Surrogate-model predictions

Within surrogate HSE06, Fe substituting for Hf beside Be at a Zr site in HfZrO4 in Pc (an ordered alloy) (remark: shallow levels aren't counted) is found to have a transition level below conduction band (0/-1) of 4.36 eV.

The Ag_Si-Cl_Si complex in silicon was studied in ML-estimated HSE06, where its binding energy (positive if they attract) (Fermi level at the valence band's top) equals 1.84 eV.

One O atom in an interstitial position immediately neighbouring one La atom in place of a host Ga atom in beta-Ga2O3 in C2/m was studied in estimated HSE06 (remark: shallow levels aren't counted), where its +1/0 thermodynamic level (from VBM) equals 1.48 eV.

Zn on the C sublattice as a nearest neighbour of the Zn_C substitutional defect in 3C-SiC was studied in surrogate HSE06 (remark: shallow levels aren't counted), where its location of ε(+1/0) above the valence band edge equals 0.56 eV.

Ga replacing a C atom next to a Si_C substitution in C in Fd-3m was studied in surrogate HSE06 (remark: shallow levels aren't counted), where its energy of the +1/0 transition below the conduction band bottom equals 3.06 eV.

Within ML-HSE06, interstitial Be beside S on the N site in wurtzite GaN is found to have a binding energy when E_F lies at mid-gap of -1.13 eV.

Within ML-HSE06, the In_Al substitutional defect adjacent to interstitial Ni in α-Al2O3 is found to have a complex binding energy for total charge -1 of 0.97 eV.

Within estimated r2SCAN, migration of interstitial magnesium in HfO2 in Pca21 (polar orthorhombic, charge 0) is found to have a kinetic barrier to long-range diffusion of 1.72 eV.

Be on Zr's site next to Ge on Zr's site in monoclinic ZrO2 was studied in estimated HSE06 (remark: shallow levels aren't counted), where its ε(-2/-4) referenced to the valence band edge equals 4.01 eV.

Within ML-estimated HSE06, Al on the Mg site paired with a Ca atom occupying a Mg site in rock-salt MgO is found to have a charge-conserving binding energy for Al_Mg(+1) + Ca_Mg(0) → Al_Mg–Ca_Mg(+1) of 0 eV.

Interstitial Cu [+2] in ZnO in P63mc (wurtzite) was studied in ML-r2SCAN, where its activation energy for migration equals 0.54 eV.

Within ML-HSE06, Be at a site normally held by Zn in the first coordination shell of interstitial F in InGaZnO4 in P2/m (an ordered alloy) is found to have a binding energy (positive if they attract) (Be_Zn(0) + F_i(+1) → Be_Zn–F_i(+1)) of 0.73 eV.

Sn on Ge's site next to a vacancy of Ge in hexagonal GeO2 was studied in ML-HSE06, where its binding energy evaluated at the host's own trapped hole's level equals 1.81 eV.

P(i), q = +3 in HfSiO4 in I41/amd (zircon-type) was studied in surrogate HSE06, where its migration enthalpy equals 2.07 eV.

Within ML-estimated HSE06, Cl migration by the vacancy mechanism in ZrSiO4 in I41/amd (zircon-type, on O's site, paired with a vacancy of O, charge +3) is found to have an activation energy for migration of 2.74 eV.